# ML estimates for real and hypothetical materials (not first-principles results)

At the ML-r²SCAN level, N₄Sn₃Sb (I4/mmm, tetragonal) shows a formation energy of 0.26 eV atom⁻¹. According to ML-r2SCAN+rVV10 with HSE06 band edges, tetragonal AlInAs₂(100) [zincblende (110)] deposited on tetragonal Cu₂CdGeSe₄(001) has a valence band lineup (AlInAs₂ measured from Cu₂CdGeSe₄) of -0.21 eV.